Surrogate-model predictions

Task: estimate the surrogate r²SCAN+rVV10 result for Pm(0001) deposited on HfSiO4(101) (remark: this method failed a lab check: work of separation).
Answer: work of separation W_sep 1.69 J m⁻²

Q: What does surrogate r²SCAN+rVV10 give for La(001)/AlF3(11−20) (remark: this method failed a lab check: a work of adhesion's change between two substrates)?
A: The work of separation W_sep is 0.65 J m⁻².

Q: What does surrogate r²SCAN+rVV10 give for HfW2(100) deposited on YRh2(100)?
A: The work of separation W_sep is 5.89 J m⁻².